Estimates, from a fitted model

# ML-estimated bulk modulus [GPa]; ML-estimated modulus of rigidity [GPa]; ML-estimated Debye temperature [K]; ML-estimated formation enthalpy [eV/atom]; ML-estimated thermal conductivity λ [W/(m K)]
Nb2In 150 71 328 -0.06 19.7
Sm6N5 130 65 356 -1.64 9.6
Ta2C3 [#62] 320 207 613 -0.48 29.1
CeFePt5 190 76 261 -0.62 15.1
PdPbF6 [#166] 35 17.4 222 -1.82 1.86
V0.27B0.73 240 234 1126 -0.60 59
LaMg0.97S0.03Ge 61 41.4 299 -0.74 3.03
Ca0.21Fe0.79O 130 58 470 -1.85 4.23
Nb1.2Li2.8Cu0.2SiSb2 62 42.5 296 -0.49 2.59
V2Ge5W2O16 100 49.3 422 -2.01 4.45
TmPO 120 60 354 -2.61 4.42
CaNi2Ge4Nb6 170 88 405 -0.51 7.1
Cu2RuO4 160 42.1 377 -0.92 4.63
Ca2MgNbO6 150 83 575 -3.21 3.07
Ni0.96Zn0.04O 190 90 591 -1.26 18.5
Ca0.9Mn0.1RuO3 190 71 484 -2.06 3.24